# A fitted model's guesses for real and hypothetical materials

Zn solute in Au at 550 K | ML-r²SCAN | grain boundary segregation free energy -0.18 eV
LaPuCdB4Ru in P4/mmm | ML-r²SCAN | Drude plasma frequency calculated with r2SCAN 1.71 eV